Y4O2(BO4)(BO3) (Pmn21) by ML-r2SCAN → electronic permittivity by r2SCAN 3.47
Rb2Ca2Zr2O7 (P-3m1) by ML-r2SCAN → electronic permittivity by r2SCAN 3.57
K3WN3 (C2/m) by ML-r2SCAN → electronic permittivity 4.03
Fe2Al2Sb2O9 (Pbam) by ML-HSE06 → electronic permittivity 4.20
AlCo2F9 (C2) by ML-HSE06 → electronic permittivity 2.53
ZnWNF5 (P4) by ML-r2SCAN → electronic permittivity 2.71
SrCd(HfO3)2 (R-3) by ML-r²SCANh → electronic permittivity 3.67
Y2Bi12HfRuO24 (R-3) by ML-r2SCAN → electronic permittivity 6.07
MgCaSe2 (Cm) by ML-r²SCAN and r²SCAN+rVV10 → electronic permittivity 4.75
Ag3SbO8 (P1) by ML-HSE06 → electronic permittivity 7.51
CsTb5S8 (C2/m) by ML-r²SCAN and r²SCAN+rVV10 → electronic permittivity 5.18
yttrium diselenide (C2/m) by ML-r2SCAN → electronic permittivity 7.50
MgBrInS3 (R3m) by ML-HSEsol → electronic permittivity 5.07
MnCoFe4O8 (F-43m) by ML-HSE06 → electronic permittivity 5.37
Ga3VO6 (Ia-3) by ML-HSE06, on the structure from r²SCAN+U → electronic permittivity 4.05
Cs2SnF6 (Fm-3m) by ML-HSE06 → electronic permittivity 2.01
Rb2Hf2In6PdCl17F (P21/c) by ML-HSE06 → electronic permittivity 3.77
CuUSe3 (R3c) by ML-r2SCAN → electronic permittivity by r2SCAN 14.8
Tl3PbAl7S13 (R3c) by ML-r2SCAN → electronic permittivity by r2SCAN 4.88
LaMg2ZnAs3 (Cmcm) by ML-r2SCAN → electronic permittivity by r2SCAN 10.9
La2ZrN2S2 (I4/mmm) by ML-HSE06 → electronic permittivity 7.71
LaSi3O7 (P21/m) by ML-HSE06 → electronic permittivity 3.03
La2OS2 (P21/c) by ML-HSE06 → electronic permittivity 5.48
Ti(SeO3)2 (Pa-3) by ML-r²SCAN and r²SCAN+rVV10 → electronic permittivity 4.20
mercuric cyanamide (P21/c) by ML-HSE06 → electronic permittivity 4.29
rubidium tetrachloroaurate(III) (C2/c) by ML-HSE06 → electronic permittivity 3.05
CaCuP4O12 (C2/c) by ML-HSE06 → electronic permittivity 2.50
YSc2Al2AuF18 (P-1) by ML-r2SCAN → electronic permittivity 2.30
NaGa3 (I-4m2) by ML-r2SCAN → electronic permittivity 29.3
Ac4Be3O9 (R-3c) by ML-HSE06, on the structure from r²SCAN → electronic permittivity 3.68
GdAlO3 (R-3c) by ML-r2SCAN → electronic permittivity by r2SCAN 4.21
La2Sc12Al7N21 (P3m1) by ML-r²SCAN and HSE06 → electronic permittivity 6.55